# Predictions of a model fitted to DFT for materials that may not exist (not calculations)

We ran ML-r2SCAN+rVV10 on C14H16Cs2F6N6O8S2 in No. 12 (remark: without LO-TO splitting) and found that its ω_max(Γ) is 3439 cm^-1.

When WSeO6 in No. 148 is calculated with ML-r²SCAN, the effective hole mass is 2.94 m₀.

When amorphous Ta87Hf13 oxide is calculated with ML-r²SCAN (remark: a learned potential made the glass), the ε_s is 18.8.

When P63/mmc Co(10-10) on a R-3m GeBi2S4(0001) substrate is calculated with ML-r2SCAN+rVV10 (remark: this method failed a lab check), the work of separation (WoS) is 1.59 J m-2.

We ran ML-r2SCAN+rVV10 on Mg2GeTe4 in P21 and found that its bulk modulus B is 25.2 GPa.

We ran ML-r²SCAN on the (001) surface plane of ordered CaHg1.5Cd0.5O3 in No. 12 (from the bulk band edges) and found that its ionization potential (IP) is 5.40 eV.

When C2/m Al2O3(100) on a Fm-3m TbAs(100) substrate, fit 2 is calculated with ML-r2SCAN+rVV10 (remark: this method failed a lab check), the work of separation (WoS) is 0.55 J m-2.

We ran ML-r²SCAN on the BaCo/ZrO2 interface, with 2 O/nm² at the interface (remark: a learned potential made the glass) and found that its unrelaxed work of adhesion is 2.67 J m-2.

When CdGa4Sb4S in No. 160 is calculated with ML-r2SCAN+rVV10, the mean κ_lat at 300 K with no phonon–isotope scattering (r2SCAN phonon BTE) is 13.0 W/mK.

We ran ML-r2SCAN+U and HSE06 on ZnCoTiO4 in No. 91 and found that its high-frequency relative permittivity is 4.56.

When YBi2Te4 in No. 166 is calculated with ML-PBEsol, the room-temperature resistivity is 145 uOhm cm.

We ran ML-r²SCAN on HGaCr2S8 in C2/m (at 300 K) and found that its lattice thermal conductivity without isotope scattering is 5.2 W/mK.

We ran ML-r²SCAN on Ni5Pt7 in P4/mmm and found that its room-temperature resistivity is 7.0 uOhm cm.

When a dilute Cu impurity in Pd is calculated with ML-r²SCAN, the E_sol relative to the pure solute element is -0.19 eV.

When AgLaRh2O6 in No. 31 is calculated with ML-r²SCAN, the bulk modulus B is 188 GPa.

We ran ML-r²SCAN on a ZrH contact on Si(111), with In segregated at the interface and found that its interface energy E_int is 0.03 J m-2.

When a substitutional Si impurity at the Sr site in Sr3AlP3 in No. 64 is calculated with ML-r2SCAN+rVV10 with HSE06 band edges (remark: further charges may be stable), the (0/+1) defect level above the top of the valence band is 0.95 eV.

When ordered CaIn0.75Ga5.25Pd3 in No. 10 is calculated with ML-r²SCAN, the plasma energy is 3.94 eV.

When the crystalline NbPt/HfO2 interface, with 4.5 O/nm² at the interface is calculated with ML-r²SCAN (remark: a learned potential made the glass), the unrelaxed work of adhesion is 3.64 J m-2.

When the (110) surface plane of Sc2TaB4 in No. 44 is calculated with ML-r²SCAN, the electron work function is 3.65 eV.

We ran ML-r2SCAN+rVV10 on P3221 SiO2(01-11) on a Pnma PbBr2(100) substrate (remark: this method failed a lab check) and found that its work of separation (WoS) is 0.85 J m-2.

When the (110) surface plane of TiMn2Rh in No. 225 is calculated with ML-r²SCAN, the adsorption energy of H2O calculated with the r²SCAN functional is -0.85 eV.

When NdOF in No. 166 is calculated with ML-r2SCAN0 (remark: without LO-TO splitting), the ω_max(Γ) is 486 cm^-1.

When KDy(SO4)2·H2O in No. 14 is calculated with ML-r²SCAN, the ΔE_f is -2.01 eV atom⁻¹.

We ran ML-r2SCAN+rVV10 on monolayer Sb2Te3/Mg(10-10) and found that its rigid work of separation is 0.82 J m-2.

We ran ML-r2SCAN+rVV10 on Ni(111) on Nb-ended Nb2AlC(0001) (211 MAX structure) (remark: this method failed a lab check) and found that its interfacial cleavage energy is 5.38 J m-2.

We ran ML-HSE06 with spin-orbit coupling where it matters, averaged at 300 K, over all directions on ordered ZnTe0.5S0.5 in No. 115 and found that its average hole effective mass (HSE06) is 0.45 m₀.

We ran ML-r²SCAN on CaZnIn2GaIr in P4/mmm and found that its bulk modulus B is 76 GPa.

When the (211) surface plane of Ca4GaSi in No. 124 is calculated with ML-r²SCAN, the electron work function is 2.88 eV.

When ordered Cs2Rb0.5Na0.5Sb in No. 187 is calculated with ML-r2SCAN+rVV10, the effective hole mass is 2.59 m₀.

When Pb(111) on NbC(001) (rock salt structure) is calculated with ML-r2SCAN+rVV10 (remark: this method failed a lab check), the interfacial cleavage energy is 1.01 J m-2.

When the (10-13) surface of NiAg in P63/mmc is calculated with ML-r²SCAN, the electron work function is 4.44 eV.